ML-DFT (r2SCAN) predicts that YScGa2Te3S3 (P21) has a predicted electronic band gap of 1.5 eV.
ML-DFT (r2SCAN) gives SrBaZnF6 (P-31c) (at 300 K) a k<sub>L</sub> (no isotope scattering) of 1.4 W/m·K.
ML-r2SCAN+rVV10 gives a neutral Sn vacancy in LaSn (Fm-3m) (Sn-rich) an E<sub>f</sub> of 1.4 eV.
ML-DFT (r2SCAN) predicts that the (001) surface of Mg2Ag5Sn (I4/mmm) has an electron work function of 4.3 eV.